Values estimated by a neural network:

Task: estimate the ML-r2SCAN+rVV10 with HSE06 band edges result for Cu3Au (111)/YOF (0001).
Answer: electron barrier 3.47 eV

Q: What does ML-r2SCAN+rVV10 with HSE06 band edges give for Ru (0001)/SrSnO3 (001)?
A: The electron barrier is 0.33 eV.

Q: What does ML-r2SCAN+rVV10 with HSE06 band edges give for Os (0001)/KTaO3 (110)?
A: The electron barrier is 0.00 eV.

Q: What does ML-r2SCAN+rVV10 with HSE06 band edges give for Tl (0001)/CaO (110)?
A: The electron barrier is 2.03 eV.